Estimates, from a fitted model

# ML-estimated average atomic volume [Å³]; ML-estimated Debye temperature [K]; ML-estimated melting point [K]; ML-estimated maximum zone-centre phonon frequency [cm⁻¹]
tin chloride (Sn2Cl) | 28.7 181 580 180
gadolinium cobalt oxide (GdCoO3) | 10.54 463 2000 669
Pm-3n Cs4Al23 | 23.8 341 960 365
BaAgSb3O9 | 13.74 377 1500 806
magnesium indium phosphide (Mg5In2P6) | 21.5 348 1400 377
potassium zinc telluride (KZnTe) | 31.9 188 1100 206
strontium cobalt sulfide (SrCoS2) | 21.4 291 1600 359
triberyllium diphosphide | 12.79 751 2000 677
Cs0.5Rb0.5PH2O4 | 13.87 273 760 2519
Pr4Tm2Se9 | 25.8 232 1800 215
Na2Sc5Al3O13 | 11.47 628 2000 815
Mn2Si12W | 13.44 683 1500 467
AgH7La5S2 | 16.64 322 1500 966
MnPH7As3NO5 | 11.66 289 620 2520
Ca3TaP3O | 22.6 323 1800 616
PbBr1.9F0.1 | 29.8 112 650 180
calcium nickel hydride (Ca2NiH6) | 9.64 533 1100 1758
PrN2Rh2C | 13.79 326 1600 1501
NaW3P3N16 (#2) | 14.01 349 980 1674
Li2Mg2H6Ru | 9.96 544 1000 1377
sodium gallium sulfide (NaGa5S8) | 21.9 278 1200 423
Tm4GaTe8Ag | 29.9 181 1400 200
CaNiOF | 12.34 412 1500 542
SiAsH3Se3F6 | 16.19 191 390 1934